- amorphous SiO2/HfO2 stack with an oxide layer whose cations are 50% vanadium and 50% zirconium at a combined areal density of 10.9×10¹⁴ cm⁻²: ML-r2SCAN (remark: a learned potential made the glass; this method failed a lab check; the HfO2 is largely crystalline) threshold voltage shift -0.164 V